{"compound": "amorphous Ni59Si41 oxynitride with 57% N", "method": "ML-r2SCAN with HSE06's shift", "remark": "a learned potential made the glass; this method failed a lab check", "predicted Tauc gap [eV]": 3.31}
{"compound": "amorphous gallium zinc aluminum oxide (Ga0.56Zn0.28Al0.16O1.36)", "method": "ML-r2SCAN with HSE06's shift", "remark": "a learned potential made the glass; this method failed a lab check", "predicted Tauc gap [eV]": 3.23}
{"compound": "amorphous Na oxynitride with 61% N", "method": "ML-r2SCAN with HSE06's shift", "remark": "a learned potential made the glass; this method failed a lab check", "predicted Tauc gap [eV]": 2.00}
{"compound": "amorphous niobium tellurium titanium tantalum oxide (Nb0.35Te0.27Ti0.2Ta0.18O2.265)", "method": "ML-r2SCAN with HSE06's shift", "remark": "a learned potential made the glass; this method failed a lab check", "predicted Tauc gap [eV]": 3.89}
{"compound": "amorphous lanthanum hafnium lead silicon oxide (La0.5Hf0.23Pb0.2Si0.07O1.55)", "method": "ML-r2SCAN with HSE06's shift", "remark": "a learned potential made the glass; this method failed a lab check", "predicted Tauc gap [eV]": 3.56}
{"compound": "amorphous Sn58In24Al18 oxide", "method": "ML-r2SCAN with HSE06's shift", "remark": "a learned potential made the glass; this method failed a lab check", "predicted Tauc gap [eV]": 2.45}
{"compound": "a-Si22.6Al6.9Y6.9O58.4N5.1", "method": "ML-r2SCAN with HSE06's shift", "remark": "a learned potential made the glass; this method failed a lab check", "predicted Tauc gap [eV]": 5.92}
{"compound": "amorphous Al61P28Ca11 oxide", "method": "ML-r2SCAN with HSE06's shift", "remark": "a learned potential made the glass; this method failed a lab check", "predicted Tauc gap [eV]": 6.54}
{"compound": "a-Se-Ge-Zr-Sb (29 at.% Ge, 19 at.% Zr and 13 at.% Sb, balance Se)", "method": "ML-r2SCAN with HSE06's shift", "remark": "a learned potential made the glass; this method failed a lab check", "predicted Tauc gap [eV]": 1.07}
{"compound": "amorphous Ge20Si13Te59Se8", "method": "ML-r2SCAN with HSE06's shift", "remark": "a learned potential made the glass; this method failed a lab check", "predicted Tauc gap [eV]": 0.74}
{"compound": "a-W22.1Al4.4P2.9O51.5N19.1", "method": "ML-r2SCAN with HSE06's shift", "remark": "a learned potential made the glass; this method failed a lab check", "predicted Tauc gap [eV]": 3.39}
{"compound": "amorphous Al64Zr36 oxynitride with 48% N", "method": "ML-r2SCAN with HSE06's shift", "remark": "a learned potential made the glass; this method failed a lab check", "predicted Tauc gap [eV]": 3.62}
{"compound": "amorphous As21Ge15S47Se17", "method": "ML-r2SCAN with HSE06's shift", "remark": "a learned potential made the glass; this method failed a lab check", "predicted Tauc gap [eV]": 2.12}
{"compound": "amorphous Si53Ba42Al5 oxide", "method": "ML-r2SCAN with HSE06's shift", "remark": "a learned potential made the glass; this method failed a lab check", "predicted Tauc gap [eV]": 5.97}
{"compound": "amorphous Si55B24Pd21 oxide", "method": "ML-r2SCAN with HSE06's shift", "remark": "a learned potential made the glass; this method failed a lab check", "predicted Tauc gap [eV]": 4.30}
{"compound": "a-(Sc0.43Al0.41La0.16)2O3", "method": "ML-r2SCAN with HSE06's shift", "remark": "a learned potential made the glass; this method failed a lab check", "predicted Tauc gap [eV]": 5.70}